Properties predicted by machine learning.

With ML-r²SCAN, we obtain for a single W ↔ Y site swap in orthorhombic W1 Y2 (Pnma, orthorhombic) (charge: 0) a close anti-site pair energy of 2.90 eV. With ML-r²SCAN, we obtain for a single Ge ↔ Ta site swap in hexagonal Ge2 Ta1 (P6222, hexagonal) (charge: 0) a close anti-site pair energy of 3.93 eV. Calculations on a single Ge ↔ Zn site swap in hexagonal Ge3 La2 Zn6 (P-62m, hexagonal) (charge: 0) with ML-r²SCAN yield a close anti-site pair energy of 0.97 eV. With ML-r²SCAN, we obtain for Fe and Zr on each other's sites in Zr3Fe (Cmcm) (charge: 0) a close anti-site pair energy of 1.69 eV. With ML-r²SCAN, we obtain for a single Ag ↔ Zn site swap in orthorhombic Ag6 B4 S18 Sn3 Zn3 (C222, orthorhombic) (charge: 0) a close anti-site pair energy of 0.18 eV. Calculations on La and C on each other's sites in LaFeC2 (Cc) (charge: 0) with ML-r²SCAN yield a close anti-site pair energy of 7.23 eV. With ML-r²SCAN, we obtain for Al and Y on each other's sites in YAl3C3 (P63/mmc) (charge: 0) a close anti-site pair energy of 4.05 eV. Calculations on a single Os ↔ La site swap in orthorhombic C3 La4 N1 Os8 Si3 V1 (Cmcm, orthorhombic) (charge: 0) with ML-r²SCAN yield a close anti-site pair energy of 5.94 eV. With ML-r²SCAN, we obtain for a single Fe ↔ La site swap in tetragonal Fe9 La1 Si4 (I4/mcm, tetragonal) (charge: 0) a close anti-site pair energy of 4.53 eV. With ML-r²SCAN, we obtain for Cu and As on each other's sites in Zr3Cu4As4 (Immm) (charge: 0) a close anti-site pair energy of 1.64 eV. With ML-r²SCAN, we obtain for a single Ni ↔ P site swap in orthorhombic Ni1 O4 P1 (Pna21, orthorhombic) (charge: 0) a close anti-site pair energy of 3.21 eV. With ML-r²SCAN, we obtain for Fe and Ge on each other's sites in La2FeGe6Ru (P-3c1) (charge: 0) a close anti-site pair energy of 1.46 eV.